ZnO-In<sub>2</sub>O<sub>3</sub>-Ta<sub>2</sub>O<sub>5</sub> glass (molar ratio 83:8.8:8.2) by ML-r2SCAN+rVV10 (remark: a learned potential made the glass) → Young's modulus (Y) 96 GPa
(111)-oriented NaScTi<sub>6</sub>N<sub>8</sub> surface (Fm-3m) by ML-DFT-r2SCAN → specific surface energy 2.17 J/m^2
(105)-oriented Sr<sub>3</sub>Mg<sub>2</sub>Ga<sub>9</sub> surface (Immm) by ML-DFT-r2SCAN → work function φ 3.48 eV
Fe<sub>9</sub>Co<sub>2</sub> (C2/m) by ML-DFT-r2SCAN → intraband plasma frequency 6.06 eV
(111)-oriented Cr<sub>2</sub>GeB<sub>2</sub> surface (Cmmm) by ML-DFT-r2SCAN → specific surface energy 1.54 J/m^2
Zn<sub>3</sub>W<sub>2</sub>Mo<sub>3</sub>N<sub>10</sub> (R3m) by ML-DFT-r2SCAN → shear modulus μ 145 GPa
(001)-oriented LiCu<sub>2</sub>Te<sub>2</sub> surface (I4/mmm) by ML-DFT-r2SCAN → work function φ 4.46 eV
K<sub>3</sub>NiO<sub>2</sub> (P4<sub>2</sub>/mnm) by ML-r2SCAN+rVV10 and HSE06 → static relative permittivity 8.4
ScAg4 on GaN(10-10) by ML-DFT-r2SCAN → interfacial energy 0.21 J/m^2
Ti<sub>16</sub>Zn<sub>2</sub>C<sub>5</sub>N<sub>4</sub> (P-3m1), neutral C vacancy, C-rich by ML-DFT-r2SCAN → E<sub>f</sub> 2.78 eV
La<sub>2</sub>O<sub>3</sub>-Al<sub>2</sub>O<sub>3</sub>-SrO glass (molar ratio 38.8:26.4:34.7) by ML-r2SCAN+rVV10 (remark: a learned potential made the glass) → formation energy relative to the pure elements -3.46 eV atom⁻¹
BaRa<sub>3</sub>Ag<sub>10</sub>Bi<sub>2</sub>S<sub>12</sub> (P-1) by ML-DFT-r2SCAN → ε<sub>∞</sub> 7.50
InZrTaN4 (C2/m) by ML-HSE06, on the structure from r2SCAN → optical dielectric constant ε<sub>∞</sub> calculated with HSE06 8.3
MgZnGeSe<sub>4</sub> (I-4) by ML-r2SCAN+rVV10 → effective mass of holes 0.95 m_e
Ca2MgNi4Ge3 (P-4m2), (001) surface by ML-DFT-r2SCAN → specific surface energy 1.19 J/m^2
amorphous Si50B44Nb6 oxynitride with 49% N by ML-r2SCAN with HSE06's shift (remark: a learned potential made the glass; this method failed a lab check) → predicted E<sub>Tauc</sub> 3.79 eV
Ge<sub>2</sub>SiO<sub>6</sub> (C2/c), N substituting for Si, in the growth that favours it most by ML-r2SCAN with HSE06 band edges (remark: further charges may be stable) → defect formation enthalpy with the Fermi energy at midgap 5.77 eV
Y<sub>8</sub>ZrBi<sub>3</sub>Te<sub>4</sub> (P-3) by ML-r2SCAN+rVV10 → predicted E<sub>g</sub> 0.00 eV
PrSi<sub>4</sub>BiO<sub>11</sub> (P-1) by ML-r2SCAN and r2SCAN+rVV10 → static relative permittivity 9.7
LaPd<sub>2</sub>In (P6<sub>3</sub>/mmc) by ML-DFT-r2SCAN → shear modulus μ 30.3 GPa
P4/nmm LaSF(001) on R-3m RbTmO2(10-14) by ML-r2SCAN+rVV10 with HSE06 band edges (remark: 4f levels left out) → barrier height for holes going from LaSF to RbTmO<sub>2</sub> -0.02 eV
Na2Gd2Ti3SiO12 (P4/nmm) by ML-DFT-HSE06 → static relative permittivity 36.7
Ru(0001) on Ti-ended CaTiO3(010) (orthorhombic perovskite structure) by ML-r2SCAN+rVV10 with HSE06 band edges → Φ<sub>Bn</sub> 0.59 eV
Ca<sub>3</sub>CdTe<sub>4</sub> (P-43m), Cd self-interstitial by ML-DFT-HSE06 (remark: further charges may be stable) → transition level ε(1+/0) measured from the VBM 2.03 eV